Machine-learning estimates, not calculations

Crystal, Method, Remark, Work of separation [J/m2]
LuMg(110) on top of YB12(111), ML-predicted r2SCAN+rVV10, -, 4.96
Ba2Nb5O9(001) on top of Nb(100), ML-predicted r2SCAN+rVV10, -, 2.42
CrB4(100) on top of PtSi(100), ML-predicted r2SCAN+rVV10, -, 3.75
IrO2(110) on top of NaMgAs(001), ML-predicted r2SCAN+rVV10, this method failed a lab check: work of separation, 1.07